Calculated results with some random noise added

| formula | symmetry | system | theory | remark | result |
|---|---|---|---|---|---|
| monoclinic HfO2 | P21/c | S on O's site next to Si on Hf's site | approximate DFT-HSE06 | S_O–Si_Hf(+4) has rearranged away from the named sites; a level of S_O–Si_Hf may be missing | E(0/+4) - E_VBM 2.38 eV |
| 3C-silicon carbide | #216 | oxygen-vacancy pair (OC–VSi) | approximate DFT-HSE06 | v_Si can rearrange into a lower defect | pairing energy (neutral defects, isolated defects minus complex) 5.25 eV |